Machine-learning estimates, not calculations

TiRu(110) (Pm-3m)/Ni(110) (Fm-3m) interface; ML-predicted r2SCAN+rVV10; work of separation 5.07 J/m²
LaS(100) (Fm-3m)/WN(10-10) (P-6m2) interface; ML-predicted r2SCAN+rVV10; work of separation 2.29 J/m²
Pnma Ni2Ge(100) on I4/mmm TiAl3(112); ML-predicted r2SCAN+rVV10; work of separation 3.16 J/m²
Re(0001) in contact with Ti-ended Ti5Si3(10−11); ML-predicted r2SCAN+rVV10 (remark: this method has passed no lab check, and failed one on pairs that react); work of separation 4.4 J/m²
P63/mmc Zn(0001) on C2/m Ti8Se3(001); ML-predicted r2SCAN+rVV10; work of separation 2.12 J/m²
Sb2Te(0001) (P-3m1)/Hf(10-11) (P63/mmc) interface; ML-predicted r2SCAN+rVV10; work of separation 2.33 J/m²
Pm-3m PrHg(110) on Im-3m Nb(110); ML-predicted r2SCAN+rVV10; work of separation 2.57 J/m²
Nb5Te4(110) (I4/m)/TaRuSb(110) (F-43m) interface; ML-predicted r2SCAN+rVV10 (remark: this method failed a lab check: work of separation); work of separation 1.5 J/m²
LaCd(110) (Pm-3m)/MgPd(110) (Pm-3m) interface; ML-predicted r2SCAN+rVV10; work of separation 2.04 J/m²
CuScO2(11-20) (P63/mmc)/KZnF3(100) (Pm-3m) interface; ML-predicted r2SCAN+rVV10; work of separation 1.29 J/m²
NbAs(001) (I41md)/Pd4Se(100) (P-421c) interface; ML-predicted r2SCAN+rVV10; work of separation 4.37 J/m²
RuAl(110) in contact with CeO2(111); ML-predicted r2SCAN+rVV10 (remark: this method failed a lab check: a work of adhesion's change between two substrates); work of separation 2.02 J/m²
Re(10-11) (P63/mmc)/Rh(111) (Fm-3m) interface; ML-predicted r2SCAN+rVV10; work of separation 5.65 J/m²
PrMg(100) (Pm-3m)/YCu5(10-10) (P6/mmm) interface; ML-predicted r2SCAN+rVV10; work of separation 2.31 J/m²
P63mc MoN(11-20) on P21/c MoO2(010); ML-predicted r2SCAN+rVV10; work of separation 2.49 J/m²
Mo3Te4(10-11) (R-3)/RbBr(110) (Fm-3m) interface; ML-predicted r2SCAN+rVV10 (remark: this method failed a lab check: work of separation); work of separation 0.39 J/m²
CuTe(001) (Pmmn)/PtSb(10-11) (P63/mmc) interface; ML-predicted r2SCAN+rVV10; work of separation 0.93 J/m²
LaCuO3(11-20) (R-3c)/YSi(111) (Cmcm) interface; ML-predicted r2SCAN+rVV10; work of separation 4.7 J/m²
ZrTe(11-20) (P-6m2)/ZrPtGe(101) (Pnma) interface; ML-predicted r2SCAN+rVV10; work of separation 2.06 J/m²
Pm-3m RuAl(111) on I4/mmm ZrH2(101); ML-predicted r2SCAN+rVV10; work of separation 3.46 J/m²
NbSe3(001) (P21/m)/K3OI(100) (Pm-3m) interface; ML-predicted r2SCAN+rVV10 (remark: this method failed a lab check: work of separation); work of separation 0.82 J/m²
ThGe(100) (Fm-3m)/Mo3Ga(100) (Pm-3n) interface; ML-predicted r2SCAN+rVV10; work of separation 2.92 J/m²
Ti3SiC2(10-12) (P63/mmc)/BP(110) (F-43m) interface; ML-predicted r2SCAN+rVV10 (remark: this method failed a lab check: work of separation); work of separation 2.6 J/m²
Ag(111) (Fm-3m)/Ca3SnO(100) (Pm-3m) interface; ML-predicted r2SCAN+rVV10 (remark: this method failed a lab check: work of separation); work of separation 1.01 J/m²